ML-r2SCAN meta-GGA gives Ba3LaAl15ZnIr4 (space group P-6m2) an optical absorption per unit volume of a small spherical particle in water between 400 and 700 nm of 16.5 μm²/μm³.

ML-r2SCAN meta-GGA gives SrPtAuAl2 (space group P4/nmm) a reflectance at a wavelength of 550 nm of 69.0 %.

ML-r2SCAN meta-GGA predicts that tetragonal La2GeGa9 (space group P4/mmm, tetragonal) has a solar absorptance of an opaque sample of 25.3 %.

ML-r2SCAN meta-GGA gives orthorhombic ScTi4Ga10Pd2Rh5 (space group Amm2, orthorhombic) an interband part of Im ε(ω) at a photon energy of 1.5 eV of 29.2.

ML-r2SCAN+rVV10 predicts that the (01-18) surface plane of rhombohedral Sb2TeS2 (space group R-3m, rhombohedral) has a position of filled surface states above the valence band edge of 0.137 eV.

ML-r2SCAN meta-GGA gives orthorhombic CuAu14Sb (space group Amm2, orthorhombic) an optical absorption per unit volume of a small spherical particle in water between 700 and 1350 nm of 2.55 μm²/μm³.

ML-r2SCAN meta-GGA predicts that tetragonal Ba4RuSi (space group P4/nmm, tetragonal) has a maximum atomic magnetic moment μ_max of 0.061 μB.

ML-r2SCAN+rVV10 shifted to the HSE06 gap predicts that monoclinic C6FeN4 (space group P2_1/c, monoclinic) has a double refraction at long wavelengths of 0.202.